# Estimates from a network trained on simulations for known or invented materials

ML-r²SCAN+rVV10 gives the (11-26) surface of Zr3Ge2 in R-3c a workfunction of 3.80 eV.
ML-HSE06 with spin–orbit coupling gives AlxGa1−xN (x = 0.6875)/ZnO on a (10−10) GaN substrate (remark: this method failed a lab check) a conduction-band offset (ZnO minus Al0.6875Ga0.3125N) of -1.07 eV.